A fitted model's guesses for materials that may not exist:

At the ML-r²SCAN with HSE06 band edges level, O(i) in tetragonal BaCa4Au2O8 (I4/mmm, No. 139) (in the growth that favours it most) (remark: further charges may be stable) shows a formation energy (EF = Eg/2) of 1.35 eV.
At the ML-r²SCAN with HSE06 band edges level, interstitial Mg in Si3N4 (P31c) (in the growth that favours it most) (remark: further charges may be stable) shows a formation energy (EF = Eg/2) of 2.68 eV.
At the ML model of the study of a defect (r²SCAN, against HSE06's band edges) level, W(Ta) in monoclinic yttrium tantalate (YTaO4) (P2/c, No. 13) (remark: further charges may be stable) shows a mid-gap defect formation energy in the most favourable chemical-potential limit of -0.45 eV.
According to an ML model of the study of a defect (r²SCAN+rVV10, against HSE06's band edges), interstitial H in MgHg2Cd2Se5 (I-4m2) (remark: further charges may be stable) has a mid-gap defect formation energy in the most favourable chemical-potential limit of 0.99 eV.
According to ML-r²SCAN with HSE06 band edges, Si(Ge) in monoclinic Ge(SO3)2 (P21/c, No. 14) (in the growth that favours it most) (remark: further charges may be stable) has a formation energy (EF = Eg/2) of 0.64 eV.
According to ML-r²SCAN with HSE06 band edges, Ge(O) in tetragonal potassium pertechnetate (KTcO4) (I41/a, No. 88) (in the growth that favours it most) (remark: further charges may be stable) has a formation energy (EF = Eg/2) of 3.02 eV.
At the ML-r²SCAN with HSE06 band edges level, V(Ag) in orthorhombic YAgS2 (P212121, No. 19) (in the growth that favours it most) (remark: further charges may be stable) shows a formation energy (EF = Eg/2) of -0.22 eV.
According to ML-r²SCAN with HSE06 band edges, Mn(Tl) in monoclinic Tl2GaAlSe2S2 (C2, No. 5) (in the growth that favours it most) (remark: further charges may be stable) has a formation energy (EF = Eg/2) of 0.73 eV.
According to ML-r²SCAN with HSE06 band edges, Cu(O) in monoclinic Cu2Ge2O5 (Cc, No. 9) (in the growth that favours it most) (remark: further charges may be stable) has a formation energy (EF = Eg/2) of 1.87 eV.
According to ML-r²SCAN with HSE06 band edges, V(Hf) in rhombohedral BaBi2HfO6 (R3, No. 146) (in the growth that favours it most) (remark: further charges may be stable) has a formation energy (EF = Eg/2) of 0.38 eV.
According to ML-r²SCAN with HSE06 band edges, Eu(La) in orthorhombic La3ScO6 (Cmc21, No. 36) (in the growth that favours it most) (remark: further charges may be stable) has a formation energy (EF = Eg/2) of 0.24 eV.
At the ML-r²SCAN with HSE06 band edges level, V(Be) in monoclinic Na4Be3O5 (C2/c, No. 15) (in the growth that favours it most) (remark: further charges may be stable) shows a formation energy (EF = Eg/2) of 1.52 eV.